The following values are all machine-learning estimates of the named functional's results, rather than calculations or measurements. Some random noise has been added.

Method: ML-predicted HSE06; property: pair binding energy (energy of the isolated neutral defects minus that of the neutral pair); structure: the nearest-neighbour pair of one F atom in place of a host C atom and As on the C sublattice in SiC (F-43m); value: about 1.6 eV.
With ML-predicted HSE06, the pairwise binding energy for one vanadium atom in an interstitial position with a single Pt interstitial as its nearest neighbour in crystalline InGaZnO4, with Ga and Zn ordered in rows (remark: all defects neutral) is 0.87 eV.
If you need the neutral-pair binding energy for interstitial Zr and an extra Co atom between lattice sites in adjacent positions in the ZnTe lattice, ML-predicted HSE06 gives about 1.8 eV.
Evaluating the neutral complex binding energy for As occupying one O site paired with the Na-on-Ge substitution at nearest-neighbour distance in quartz-type GeO2 with ML-predicted HSE06 gives 5.8 eV.
For the H_As substitutional defect with Cu substituting for B as its nearest neighbour in zinc-blende BAs, we find the ML-predicted HSE06 pair stabilization energy (energy saved by combining two neutral defects into a neutral complex) to be 2.10 eV.
ML-predicted HSE06 | a single Fe interstitial trapped at the N monovacancy in Si3N4 | complex binding energy (sum of the two neutral formation energies minus that of the neutral pair) | 3.81 eV
The ML-predicted HSE06 result for the neutral-pair binding energy of a vacant Si site next to a single Nb atom replacing Si in orthorhombic Si2N2O is 5.86 eV.
In this work, the neutral-state binding energy for an interstitial Li atom directly beside the Ru_i defect in zinc-blende ZnTe at the ML-predicted HSE06 level is 0.9 eV.
In the case of the Si-on-O substitution next to a single Fe interstitial in bixbyite Sc2O3 (remark: all defects neutral), the binding energy from ML-predicted HSE06 is 3.6 eV.
For W on the Mo sublattice directly beside vanadium on the Mo sublattice in bulk 2H-MoS2, the ML-predicted HSE06 binding energy (cost of moving the two defects far apart, all species neutral) is about 0.6 eV.
Note on a single N interstitial directly beside the As_O substitutional defect in rutile SnO2: neutral-pair binding energy with ML-predicted HSE06 is about 3.2 eV.
What does ML-predicted HSE06 give for the association energy (energy released on pairing, with all species neutral) of a pair of adjacent defects in quartz-type GeO2 comprising the F_i defect and one Y atom in place of a host Ge atom? 0.9 eV.
Going by ML-predicted HSE06, the defect-pair binding energy for one C atom adsorbed on the sheet and Cu at a site normally held by W side by side in monolayer WS2 (remark: all defects neutral) should be 1.9 eV.
For the Bi-on-Se substitution and the P_Mo substitutional defect side by side in monolayer MoSe2, we find the ML-predicted HSE06 complex binding energy (sum of the two neutral formation energies minus that of the neutral pair) to be about 1.4 eV.
